AgSrP3O9 (P-1)
functional: ML-DFT-r2SCAN
vibrational free energy at 298 K: 61 meV per atom

Ag2CdSiS4 (I-42m)
functional: ML-DFT-r2SCAN
vibrational free energy at 298 K: -23 meV per atom

Mg2SBr2 (R-3m)
functional: ML-r2SCAN+rVV10
vibrational free energy at 298 K: -16 meV per atom

SrMnF4 (Cmc21)
functional: ML-r2SCAN+U
vibrational free energy at 298 K: -2 meV per atom

In2S5 (P21/c)
functional: ML-r2SCAN+rVV10
vibrational free energy at 298 K: -16 meV per atom

BaSrSnP2 (Cmc21)
functional: ML-r2SCAN+rVV10
vibrational free energy at 298 K: -39 meV per atom

Cu2CdO4 (I41/a)
functional: ML-DFT-r2SCAN
vibrational free energy at 298 K: 40 meV per atom

SrMn2(AsO4)2 (R-3)
functional: ML-r2SCAN+U
vibrational free energy at 298 K: 34 meV per atom

MnAl2VMo2O14 (P21212)
functional: ML-r2SCAN+U
vibrational free energy at 298 K: 57 meV per atom

CaInGa3GeO9 (R32)
functional: ML-DFT-r2SCAN
vibrational free energy at 298 K: 44 meV per atom

BiMn(ScO3)2 (P-1)
functional: ML-r2SCAN+U
vibrational free energy at 298 K: 34 meV per atom

RbOsF6 (R-3)
functional: ML-DFT-r2SCAN
vibrational free energy at 298 K: 0 meV per atom

Y4Ti3O12 (R-3)
functional: ML-DFT-r2SCAN
vibrational free energy at 298 K: 40 meV per atom

Li2ZnTiS4 (I-42m)
functional: ML-DFT-r2SCAN
vibrational free energy at 298 K: 6 meV per atom

NaHoS2 (R-3m)
functional: ML-r2SCAN+rVV10
vibrational free energy at 298 K: -15 meV per atom

Sc3Nb2Zn4C3 (Cmc21)
functional: ML-DFT-r2SCAN
vibrational free energy at 298 K: 13 meV per atom